A fitted model's guesses for known or invented materials (not simulated directly)

| formula | space group | functional | effective mass of electrons [m₀] |
|---|---|---|---|
| C19H14Nb2 | P3m1, trigonal | ML-r2SCAN+rVV10 | 3.5 |
| Cs2KInSb2 | Ibam | ML-r2SCAN+rVV10 | 0.56 |
| Hf3TiSi4O16 | P-1 | ML-HSE06 with spin-orbit coupling where it matters | 14.2 |
| SrSiH7C4Br3O | P21/c, monoclinic | ML-r2SCAN+rVV10 | 1.62 |
| NbWIr2Sn2 | Pm, monoclinic | ML-r2SCAN meta-GGA | 0.38 |
| CsK2Al3F12 | R-3m, rhombohedral | ML-r2SCAN meta-GGA | 0.54 |
| RbKSnSe3 | P-1, triclinic | ML-r2SCAN+rVV10 | 0.52 |
| P2H12C18SeO4 | Cm, monoclinic | ML-r2SCAN+rVV10 | 5.8 |
| Ag2PaBr8 | C2/m | ML-r2SCAN+rVV10 | 9.3 |
| V2Te2O7F2 | P-1, triclinic | ML-r2SCAN+U+rVV10 | 3.5 |
| CuK2NpO5 | Immm, orthorhombic | ML-r2SCAN meta-GGA | 3.5 |
| Sb6As8Te21 | P31c, trigonal | ML-r2SCAN+rVV10 | 0.272 |
| Te2TiVO6 | I4mm, tetragonal | ML-r2SCAN+U | 1.16 |
| Rb2PbBr6 | Fm-3m, cubic | ML-r2SCAN+rVV10 | 0.263 |
| Rb2LiVSe4 | Fddd, orthorhombic | ML-r2SCAN+rVV10 | 2.24 |
| Ba2Y2S5 | Pnma, orthorhombic | ML-r2SCAN+rVV10 | 0.61 |
| AgRhW2O8 | Fmm2, orthorhombic | ML-r2SCAN meta-GGA | 1.67 |
| CaYPTe | R3m, rhombohedral | ML-r2SCAN+rVV10 | 0.34 |
| CsCdHgCl5 | Aea2, orthorhombic | ML-r2SCAN+rVV10 | 0.54 |
| KSrLaBr6 | P-31c, trigonal | ML-r2SCAN+rVV10 | 42 |
| SrTa2N4 | Cmcm, orthorhombic | ML-r2SCAN+rVV10 | 0.52 |
| Rb3SeS2 | P321, trigonal | ML-r2SCAN+rVV10 | 0.56 |
| InMoO4(O2) | Imm2, orthorhombic | ML-r2SCAN+rVV10 | 11.8 |
| ordered GeTe0.5S2.5 | Cmcm, orthorhombic | ML-r2SCAN+rVV10 | 0.34 |